Within ML-r2SCAN meta-GGA, melt-quenched amorphous CaO-SiO<sub>2</sub> (molar ratio 70:30) (remark: a learned potential made the glass) is found to have a static dielectric constant of 11.0.